Surrogate-model predictions

Be on Si's site next to Sc on Si's site in alpha-quartz SiO2 [P3221] was studied in ML-predicted HSE (remark: shallow levels aren't counted), where its (−/0) defect level above the top of the valence band equals 2.15 eV.
The Zn_i–Be_i center in zinc blende ZnS was studied in ML-HSE (remark: shallow levels aren't counted), where its (0/2+) defect level above the top of the valence band equals 2.51 eV.
Within surrogate HSE, the Ti_Hf–Ta_Hf center in monoclinic hafnia [P2_1/c] is found to have a pair binding energy (isolated defects minus complex) for (Ta_Hf–Ti_Hf)²⁺ from Ta_Hf⁺ + Ti_Hf⁺ of -0.12 eV.
Within estimated HSE, the Sn_Al–B_Al center in wurtzite aluminum nitride is found to have a pair binding energy (isolated defects minus complex) for neutral pair from neutral constituents of 0.48 eV.
The Mn_i–Co_i center in monoclinic zirconium dioxide [P2_1/c] was studied in surrogate HSE (remark: shallow levels aren't counted), where its (3+/4+) defect level above the top of the valence band equals 2.23 eV.
The Li_i–Fe_i center in cuprite (copper(I) oxide) was studied in estimated HSE, where its pair binding energy (isolated defects minus complex) for neutral pair from neutral constituents equals 0.24 eV.
Within ML-predicted HSE, the Co_i–Al_Ce center in ceria (cerium dioxide) is found to have a pair binding energy (isolated defects minus complex) for (Al_Ce–Co_i)⁴⁺ from Al_Ce⁺ + Co_i³⁺ of 1.4 eV.
Within estimated HSE, B on Si's site next to interstitial Li in 4H-SiC [P63mc] is found to have a pair binding energy (isolated defects minus complex) for neutral pair from neutral constituents of 4.13 eV.
The C_i–Si_Al center in corundum (aluminum oxide) was studied in ML-HSE, where its pair binding energy (isolated defects minus complex) for (Si_Al–C_i)³⁺ from Si_Al⁺ + C_i²⁺ equals -0.25 eV.
The Zr_Al–Sb_Al center in zinc blende aluminum arsenide was studied in ML-HSE, where its pair binding energy (isolated defects minus complex) for Fermi energy at mid-gap equals -0.06 eV.
The Nb_W–B_W center in 2H-tungsten diselenide [P6_3/mmc] was studied in surrogate HSE, where its pair binding energy (isolated defects minus complex) for Fermi energy at the conduction band edge equals -1.13 eV.
Within ML-HSE, B on Ga's site next to interstitial Cr in zinc-blende GaAs [F-43m] is found to have a pair binding energy (isolated defects minus complex) for (B_Ga–Cr_i)⁰ from B_Ga⁰ + Cr_i⁰ of 0.22 eV.
Within estimated HSE, the Mn_i–Br_O center in HZO [Pc] (an ordered alloy) is found to have a pair binding energy (isolated defects minus complex) for neutral pair from neutral constituents of 1.12 eV.
The V_Y–P_O center in cubic yttria was studied in surrogate HSE (remark: shallow levels aren't counted), where its (3−/2−) defect level above the top of the valence band equals 3.88 eV.
Within estimated HSE, the Mn_i–Ge_Ga center in beta-gallium(III) oxide [C2/m] is found to have a pair binding energy (isolated defects minus complex) for neutral pair from neutral constituents of 0 eV.
The Ni_i–F_O center in wurtzite zinc(II) oxide [P6_3mc] was studied in ML-estimated HSE (remark: shallow levels aren't counted), where its (2+/3+) defect level above the top of the valence band equals 0.32 eV.
The Pd_Si–As_Si center in diamond cubic silicon [Fd-3m] was studied in ML-HSE, where its pair binding energy (isolated defects minus complex) for (As_Si–Pd_Si)⁺ from As_Si⁺ + Pd_Si⁰ equals 0.46 eV.
The Lu_Ga–Be_In center in IGZO [P2/m] (an ordered alloy) was studied in ML-estimated HSE, where its pair binding energy (isolated defects minus complex) for (Be_In–Lu_Ga)⁺ from Be_In⁺ + Lu_Ga⁰ equals 0.71 eV.
Within ML-HSE, Bi on Ge's site next to Cl on Ge's site in diamond-cubic Ge [Fd-3m] is found to have a pair binding energy (isolated defects minus complex) for neutral pair from neutral constituents of 1.43 eV.
Interstitial I diffusion in zircon-type hafnium orthosilicate (q=+1) was studied in ML-estimated r²SCAN, where its migration barrier equals 0.31 eV.
Within estimated HSE, the Fe_i–S_N center in alpha-gallium(III) nitride (remark: shallow levels aren't counted) is found to have a (+/2+) defect level above the top of the valence band of 1.95 eV.
Interstitial Cu diffusion in hexagonal boron nitride (q=+2) was studied in ML-predicted r²SCAN, where its migration barrier equals 0.22 eV.
Within ML-estimated HSE, the P_Ca–N_F center in α-calcium fluoride (remark: shallow levels aren't counted) is found to have a (−/+) defect level above the top of the valence band of 4.63 eV.
Si on O's site next to Y on Ti's site in rutile TiO2 [P42/mnm] was studied in estimated HSE, where its pair binding energy (isolated defects minus complex) for (Si_O–Y_Ti)²⁻ from Si_O⁻ + Y_Ti⁻ equals -0.15 eV.
Sr on Mg's site next to interstitial Cu in MgO [Fm-3m] was studied in estimated HSE, where its pair binding energy (isolated defects minus complex) for Fermi energy at the conduction band edge equals 0.47 eV.
Within surrogate HSE, the Na_Sr–Mo_Ti center in tetragonal STO [I4/mcm] (remark: shallow levels aren't counted) is found to have a (0/+) defect level above the top of the valence band of 2.69 eV.
Li on Si's site next to a vacancy of N in β-Si3N4 [P63/m] was studied in ML-HSE, where its pair binding energy (isolated defects minus complex) for (Li_Si–V_N)²⁺ from Li_Si⁺ + V_N⁺ equals 3.83 eV.
W on La's site next to interstitial Cl in hexagonal La2O3 [P-3m1] was studied in surrogate HSE, where its pair binding energy (isolated defects minus complex) for Fermi energy at mid-gap equals 1.31 eV.
Within ML-predicted HSE, the Fe_i–Zn_Sc center in cubic scandia (remark: shallow levels aren't counted) is found to have a (3−/−) defect level above the top of the valence band of 5.49 eV.
Within surrogate HSE, the La_Sn–F_O center in α-stannous oxide [P4/nmm] (remark: shallow levels aren't counted) is found to have a (0/2+) defect level above the top of the valence band of 0.13 eV.
The In_Si–Cl_N center in sinoite (disilicon dinitride oxide) was studied in ML-predicted HSE, where its pair binding energy (isolated defects minus complex) for (Cl_N–In_Si)³⁻ from Cl_N²⁻ + In_Si⁻ equals -0.44 eV.
The P_S–Na_Mo center in 2H-molybdenum disulphide was studied in surrogate HSE, where its pair binding energy (isolated defects minus complex) for (Na_Mo–P_S)³⁻ from Na_Mo²⁻ + P_S⁻ equals -0.41 eV.